Approximate values from a learned model for known or invented materials.

- SrZn2As2(0001)/AgCd2GaS4(100): ML-r2SCAN+rVV10 (remark: this method failed a lab check) work per unit area to separate the interface into two free surfaces 0.70 J m-2
- V6C5(0001)/SrRuO3(100): ML-r2SCAN+rVV10 (remark: this method failed a lab check) work per unit area to separate the interface into two free surfaces 3.97 J m-2
- tetragonal ZrO2(101)/Ca3SiO(001): ML-r2SCAN+rVV10 (remark: this method failed a lab check) work per unit area to separate the interface into two free surfaces 0.88 J m-2
- LaGaO3(001)/CaS(100), fit 2: ML-r2SCAN+rVV10 (remark: this method failed a lab check) work per unit area to separate the interface into two free surfaces 0.82 J m-2
- LaS(100)/Zn2SnO4(001) [spinel (100)]: ML-r2SCAN+rVV10 (remark: this method failed a lab check) work per unit area to separate the interface into two free surfaces 2.35 J m-2
- Pm-3m Ba3SnO(100) on P63/mmc InGaO3(0001): ML-r2SCAN+rVV10 (remark: this method failed a lab check) work per unit area to separate the interface into two free surfaces 2.04 J m-2
- Ag(111)/NaYS2(0001): ML-r2SCAN+rVV10 (remark: this method failed a lab check) work per unit area to separate the interface into two free surfaces 0.41 J m-2
- I4/mmm Sr2TiO4(001) on Pm-3m ScPt3(100), fit 3: ML-r2SCAN+rVV10 (remark: this method failed a lab check) work per unit area to separate the interface into two free surfaces 1.94 J m-2
- Fm-3m NaI(100) on F-43m ZnS(100), fit 2: ML-r2SCAN+rVV10 (remark: this method failed a lab check) work per unit area to separate the interface into two free surfaces 0.40 J m-2
- Ba4As2O(001)/InNbO4(010): ML-r2SCAN+rVV10 (remark: this method failed a lab check) work per unit area to separate the interface into two free surfaces 1.13 J m-2
- Ti2AlC(0001)/Hf(0001): ML-r2SCAN+rVV10 (remark: this method failed a lab check) work per unit area to separate the interface into two free surfaces 4.20 J m-2
- Tc(10-11)/Ag3PS4(100): ML-r2SCAN+rVV10 (remark: this method failed a lab check) work per unit area to separate the interface into two free surfaces 2.75 J m-2
- bcc W(110)/Cu3Sn(100): ML-r2SCAN+rVV10 (remark: this method failed a lab check) work per unit area to separate the interface into two free surfaces 3.84 J m-2
- Rb2PtC2(11-20)/Bi4Si3O12(100): ML-r2SCAN+rVV10 (remark: this method failed a lab check) work per unit area to separate the interface into two free surfaces 0.94 J m-2
- NbGe2(10-11)/WS2(0001): ML-r2SCAN+rVV10 (remark: this method failed a lab check) work per unit area to separate the interface into two free surfaces 0.49 J m-2
- Na(100)/TiO2(100) (P4_2/mnm): ML-r2SCAN+rVV10 (remark: this method failed a lab check) work per unit area to separate the interface into two free surfaces 1.08 J m-2